- MoInO<sub>3</sub> (space group P4/nmm, tetragonal): ML-r²SCAN0 energy of formation -1.72 eV per atom